Estimated by a model fitted to DFT

Compound; Method; Work of separation [J/m^2]
cubic La2Hf2O7(110) covered by tetragonal Si3Ge(112) [diamond structure (110)]; ML-predicted r2SCAN+rVV10; 1.28
triclinic CaGe2O5(010) covered by wolframite-type InNbO4(010); ML-predicted r2SCAN+rVV10; 1.12